ML-DFT (r2SCAN) predicts that the RhAu–amorphous SiO2 interface (remark: a learned potential made the glass; this method failed a lab check) has an effective work function (EWF) of 4.85 eV.

ML-DFT (r2SCAN) gives CoSi on amorphous SiO2 (remark: a learned potential made the glass; this method failed a lab check) an effective work function (EWF) of 4.41 eV.

ML-DFT (r2SCAN) gives the crystalline HfNb–amorphous Al2O3 interface, interfacial oxygen 2 nm⁻² (remark: a learned potential made the glass; this method failed a lab check) an effective work function (EWF) of 3.71 eV.

ML-DFT (r2SCAN) predicts that largely disordered IrTi on amorphous Al2O3 (remark: a learned potential made the glass; this method failed a lab check) has an effective work function (EWF) of 4.13 eV.

ML-DFT (r2SCAN) gives crystalline W3NbC4 on amorphous ZrO2 (remark: a learned potential made the glass; this method failed a lab check) an effective work function (EWF) of 4.10 eV.

ML-DFT (r2SCAN) predicts that the largely disordered Rh3Nb–amorphous ZrO2 interface, interfacial oxygen 2 nm⁻² (remark: a learned potential made the glass; this method failed a lab check) has an effective work function (EWF) of 4.39 eV.

ML-DFT (r2SCAN) gives the Ba3Pt–amorphous ZrO2 interface (remark: a learned potential made the glass; this method failed a lab check) an effective work function (EWF) of 3.53 eV.

ML-DFT (r2SCAN) predicts that Ta3Ti on amorphous Al2O3 (remark: a learned potential made the glass; this method failed a lab check) has an effective work function (EWF) of 3.79 eV.